Machine-learning estimates, not calculations

ML-estimated r2SCAN+rVV10 gives cubic Ge (100) on a tetragonal Cu2WS4 (001) substrate a work of separation of 0.44 J/m².